Approximate values from a learned model for possibly hypothetical materials

Calculations on Cu3SbTe4 (I-42m) with ML-DFT (r2SCAN) yield an average linear thermal expansivity at T = 300 K of 10.9 ppm/K.
Calculations on copper incorporated on the boron sublattice in B1 Se3 Tl3 (P21/m) (in the growth environment that most promotes this defect) with ML-r2SCAN+rVV10 with HSE06 band edges (remark: further charges may be stable) yield a formation energy (E_F = E_g/2) of 0.51 eV.
Calculations on non-crystalline (Al2O3)0.923(HfO2)0.077 with ML-r2SCAN+rVV10 (remark: a learned potential made the glass) yield a modulus of elasticity of 164 GPa.
Calculations on the (30-1) surface of KAgMoS4 (potassium silver molybdenum sulfide) (No. 3) with ML-r2SCAN+rVV10 yield a surface formation energy of 0.24 J/m^2.
Calculations on Rb2NaYF6 (rubidium sodium yttrium fluoride) (No. 219) with ML-r2SCAN+rVV10 (remark: without LO-TO splitting) yield a top zone-centre optical mode of 484 1/cm.
With ML-DFT (r2SCAN), we obtain for PdTe on a β-Ga2O3(100) substrate a specific interfacial energy of 1.14 J/m^2.
With ML-r2SCAN+rVV10, we obtain for Ge7 Mg24 Pd1 Se32 (No. 11) (temperature: 300) an average LTC at 300 K excluding isotope scattering, from r2SCAN Boltzmann transport calculations of 1.81 W m-1 K-1.
With ML-DFT (r2SCAN), we obtain for the (211) surface of CaCu4N2 (calcium copper nitride) (No. 136) a vacuum work function of 4.06 eV.
With ML-G0W0 with spin-orbit coupling, we obtain for Li3 Sb1 Se4 (No. 31) an estimated band gap of 3.09 eV.
Calculations on In3Ga14Sn2Pd3 intermetallic (No. 123) with ML-r2SCAN, quasi-harmonic to first order yield a r2SCAN-calculated average linear thermal expansivity at T = 300 K of 18.7 ppm/K.
With ML-r2SCAN+rVV10 with HSE06 band edges, we obtain for Fm-3m Rb2Se(110) on Fm-3m BaO(100) a valence-band edge of Rb2Se above that of BaO of 0.23 eV.
With ML-r2SCAN+rVV10, we obtain for In1 Sb1 Si2 (No. 122) a shear modulus μ of 35.1 GPa.
With ML-DFT (r2SCAN), we obtain for Ba2Pd3ZrGa4 intermetallic (No. 115) an enthalpy of formation of -0.63 eV per atom.
With ML-DFT (r2SCAN), we obtain for the (100) surface of B24 C4 Mg1 Zn1 (No. 44) an ionisation energy of 4.53 eV.
Calculations on SrZrO3/SrSnO3, coherently strained to (001)-oriented SrSnO3 with an ML model of a dielectric-dependent hybrid with spin–orbit coupling (remark: this method failed a lab check) yield a conduction-band edge of SrSnO3 above that of SrZrO3 of -1.79 eV.
Calculations on Mn1 O5 Sc1 Si1 (No. 58) with ML-hybrid DFT (HSE06) yield an ε_inf of 3.56.
With ML-G0W0 with spin-orbit coupling, we obtain for Cs2AgVTe4 (cesium silver vanadium telluride) (No. 70) an estimated band gap of 1.61 eV.
Calculations on amorphous Si89Fe11 oxide with ML-r2SCAN+rVV10 (remark: a learned potential made the glass) yield a mass density (ρ) of 2.40 g cm⁻³.
With ML-r2SCAN+rVV10, we obtain for a tetragonal Ba2Nb5O9(001)/hexagonal CdSe(11-20) stack (remark: this method failed a lab check) a work of separation of 0.70 J/m^2.
Calculations on tetragonal PbTiO3(210) covered by orthorhombic SrBi2Ta2O9(100) with ML-r2SCAN+rVV10 with HSE06 band edges yield a valence-band edge of SrBi2Ta2O9 above that of PbTiO3 of -1.20 eV.
With ML-DFT (r2SCAN), we obtain for BaGdTaO5 (C2/c) a hole eff. mass of 2.93 m_0.
Calculations on Sc vacancy (V_Sc) diffusion in HoScFe2Ge2 (holmium scandium iron germanide) (No. 216) (path: the easiest) with ML-r2SCAN on a learned potential's paths yield a diffusion energy barrier of 1.14 eV.
With ML-DFT (r2SCAN), we obtain for the (211) surface of TaMn2FeCu2 (Fd-3m) a vacuum work function of 4.17 eV.
With ML-r2SCAN+rVV10 with HSE06 band edges, we obtain for orthorhombic AuSn4(110)/defect chalcopyrite ZnAl2Se4(001) (remark: this method failed a lab check) a barrier height Φ_Bn of 1.61 eV.